A fitted model's guesses for known or invented materials (not simulated directly).

Ba$_{3}$LaTi$_{6}$Cu$_{3}$O$_{21}$ [P-1, #2]
functional: ML-r²SCAN
elastic stiffness C12: 82 GPa